Estimates for ideal, clean interfaces

Crystal, Functional, Remark, Result
cubic Al(100) on monoclinic ZrSe3(001), surrogate r²SCAN+rVV10, this method failed a lab check: work of separation, work of separation per unit area 0.68 J m⁻²
I4/m Nb4N5(001) on Cmcm SnSe(010), surrogate r²SCAN+rVV10, this method failed a lab check: work of separation, work of separation per unit area 0.87 J m⁻²
Fm-3m GeTe(100) on Fm-3m CaO(100), surrogate r²SCAN+rVV10, -, work of separation per unit area 0.45 J m⁻²
hexagonal NbN(10-12) on tetragonal CuGaSe2(101), surrogate r²SCAN+rVV10, this method failed a lab check: work of separation, work of separation per unit area 2.58 J m⁻²
P42/mnm Ti2N(110) on Cmcm TiSi2(010), surrogate r²SCAN+rVV10, -, work of separation per unit area 4.09 J m⁻²
orthorhombic WTe2(001) on cubic Mo3Ga(111), surrogate r²SCAN+rVV10, -, work of separation per unit area 1.83 J m⁻²
cubic LaZn(110) on cubic KI(100), surrogate r²SCAN+rVV10, this method failed a lab check: work of separation, work of separation per unit area 0.36 J m⁻²
Cu(001) on top of CoSi2(110), surrogate r²SCAN+rVV10, "this method has passed no lab check, and failed one on pairs that react", interface separation energy 3.26 J m⁻²
cubic TiRe(100) on cubic Pb(100), surrogate r²SCAN+rVV10, -, work of separation per unit area 2.69 J m⁻²
Os(0001) on top of brookite-type TiO2(110), surrogate r²SCAN+rVV10, this method failed a lab check: a work of adhesion's change between two substrates, interface separation energy 1.31 J m⁻²
trigonal HfS2(0001) on cubic SrSe(100), surrogate r²SCAN+rVV10, -, work of separation per unit area 0.32 J m⁻²
cubic PrPt2(110) on cubic RbAu(110), surrogate r²SCAN+rVV10, this method failed a lab check: work of separation, work of separation per unit area 1.43 J m⁻²
P63mc GaN(10-10) on P63/mmc Na3Sb(0001), surrogate r²SCAN+rVV10, -, work of separation per unit area 0.93 J m⁻²
P-31c Ti6O(10-10) on Pcca BiGaO3(100), surrogate r²SCAN+rVV10, this method failed a lab check: work of separation, work of separation per unit area 4.42 J m⁻²
Pb(001) on top of corundum-type Al2O3(11−20), surrogate r²SCAN+rVV10, this method failed a lab check: a work of adhesion's change between two substrates, interface separation energy 0.47 J m⁻²
tetragonal TiAl(001) on orthorhombic Ta5B6(010), surrogate r²SCAN+rVV10, -, work of separation per unit area 5.95 J m⁻²
hexagonal Pd2Si(11-21) on cubic InTe(110), surrogate r²SCAN+rVV10, -, work of separation per unit area 1.27 J m⁻²
orthorhombic Hf3AlN(001) on tetragonal KAgO(101), surrogate r²SCAN+rVV10, this method failed a lab check: work of separation, work of separation per unit area 1.9 J m⁻²
cubic TiRu(111) on hexagonal Ta2GaC(0001), surrogate r²SCAN+rVV10, -, work of separation per unit area 5.07 J m⁻²
tetragonal TaAs(001) on hexagonal BaAg5(11-21), surrogate r²SCAN+rVV10, -, work of separation per unit area 1.88 J m⁻²
P63/mmc La(0001) on Pnma PdSi(011), surrogate r²SCAN+rVV10, -, work of separation per unit area 2.91 J m⁻²
cubic YPd3(100) on tetragonal Pt2Si(100), surrogate r²SCAN+rVV10, -, work of separation per unit area 3.23 J m⁻²
cubic CoAl(110) on cubic Co(110), surrogate r²SCAN+rVV10, -, work of separation per unit area 3.91 J m⁻²
Ni(111) on top of NiSi(210), surrogate r²SCAN+rVV10, "this method has passed no lab check, and failed one on pairs that react", interface separation energy 3.79 J m⁻²
rhombohedral SrSn2As2(0001) on hexagonal WC(10-11), surrogate r²SCAN+rVV10, -, work of separation per unit area 1.91 J m⁻²
tetragonal WB(112) on cubic Sc3InN(100), surrogate r²SCAN+rVV10, -, work of separation per unit area 4.16 J m⁻²
In(101) on LaInO3(001) (orthorhombic perovskite structure), surrogate r²SCAN+rVV10, this method failed a lab check: a work of adhesion's change between two substrates, interface separation energy 0.9 J m⁻²
cubic Ag(110) on hexagonal Ti2GaN(10-11), surrogate r²SCAN+rVV10, -, work of separation per unit area 1.93 J m⁻²
Pnma SrRuO3(100) on F-43m AlP(110), surrogate r²SCAN+rVV10, this method failed a lab check: work of separation, work of separation per unit area 2.21 J m⁻²
triclinic HfZrO4(001) [baddeleyite (001)] on cubic BeSe(100), surrogate r²SCAN+rVV10, -, work of separation per unit area 2.28 J m⁻²
cubic ThN(111) on cubic HoTe(100), surrogate r²SCAN+rVV10, -, work of separation per unit area 1.68 J m⁻²
Pa-3 CuS2(100) on Fd-3m ZnAl2O4(100), surrogate r²SCAN+rVV10, this method failed a lab check: work of separation, work of separation per unit area 1.1 J m⁻²